# Machine-learning estimates for materials that may not exist

crystal & symmetry & theory & G [GPa] \\
\hline
SnGa₁₆In₃Hf₄ & F4̄3m & ML-r2SCAN meta-GGA & 34 \\